Machine-learning estimates, not calculations

estimated r2SCAN+rVV10 gives the Nb$_{2}$C(01$\bar{1}$1) (anti-CdI2 type)–Mg(0001) interface (remark: this method has passed no lab check, and failed one on pairs that react) a work of separation of 2.51 J/m².

estimated r2SCAN+rVV10 predicts that TiW(100) [bcc (100)] on a ThSe(100) substrate has a work of separation of 2.03 J/m².

estimated r2SCAN+rVV10 predicts that the LiNbO$_{3}$(11$\bar{2}$0) (lithium niobate type)–Hf(0001) interface (remark: this method failed a lab check: a work of adhesion's change between two substrates) has a work of separation of 2.78 J/m².

estimated r2SCAN+rVV10 gives CoGe$_{2}$(110) on a Sr$_{2}$Ta$_{2}$O$_{7}$(010) substrate (remark: this method failed a lab check: work of separation) a work of separation of 0.74 J/m².

estimated r2SCAN+rVV10 predicts that Fm-3m Ca(111) on F-43m AlP(111)B (remark: this method failed a lab check: work of separation) has a work of separation of 2.25 J/m².

estimated r2SCAN+rVV10 predicts that Fm-3m Cu(111) on Fm-3m PtIn2(111) has a work of separation of 2.03 J/m².

estimated r2SCAN+rVV10 predicts that Pd$_{3}$S(001) on a NdPt$_{2}$(100) substrate has a work of separation of 3.09 J/m².

estimated r2SCAN+rVV10 gives cubic C(110) on a KLaO$_{2}$(10$\bar{1}$4) substrate a work of separation of 0.58 J/m².

estimated r2SCAN+rVV10 predicts that I4/mmm WSi2(110) on Pm-3m LaPd3(111) has a work of separation of 2.79 J/m².

estimated r2SCAN+rVV10 gives Li(100) on a Re(10$\bar{1}$0) substrate a work of separation of 2.71 J/m².

estimated r2SCAN+rVV10 predicts that TiN(001) on LiYF4(112) (scheelite structure) (remark: this method failed a lab check: a work of adhesion's change between two substrates) has a work of separation of 1.02 J/m².

estimated r2SCAN+rVV10 gives AlInP$_{2}$(100) [zincblende (110)] on a Te$_{3}$SeO$_{8}$(001) substrate a work of separation of 0.48 J/m².